Surrogate-model predictions

At the ML-HSE level, C in an interstitial position adjacent to Ni in an interstitial position in cubic scandia (Ia-3) (remark: shallow levels aren't counted) shows a (+5/+3) thermodynamic transition level above the valence band edge of 2 eV.

According to ML-predicted r²SCAN, vacancy-mediated As diffusion on the C sublattice in rock-salt tantalum monocarbide has a migration barrier of 4.37 eV.

According to ML-predicted r²SCAN, migration of the Cl interstitial in diamond-cubic silicon (charge state -1) has a migration barrier of 1.21 eV.

According to estimated HSE, Cl on As's site next to Mg on Al's site in zinc-blende AlAs (F-43m) has a complex binding energy for Cl_As^× + Mg_Al′ -> (Cl_As-Mg_Al)′ (energy released on pairing) of 0.72 eV.

At the estimated HSE level, O-site Se adjacent to Li in an interstitial position in wurtzite zinc(II) oxide (P63mc) shows a complex binding energy for Fermi energy at the valence band edge (energy released on pairing) of -0.23 eV.

According to ML-predicted HSE, C-site Sc adjacent to Si-site Zn in 3C-silicon carbide has a complex binding energy for Sc_C^•• + Zn_Si^× -> (Sc_C-Zn_Si)^•• (energy released on pairing) of 2.59 eV.

At the ML-estimated HSE level, migration of the Co interstitial in ordered zinc-blende In0.5Ga0.5As (charge state 0) shows a migration barrier of 0.28 eV.

According to ML-predicted HSE, Hf on Ga's site next to Si on In's site in InGaZnO4 (P2/m) (an ordered alloy) has a complex binding energy for Hf_Ga^• + Si_In^• -> (Hf_Ga-Si_In)^•• (energy released on pairing) of -0.03 eV.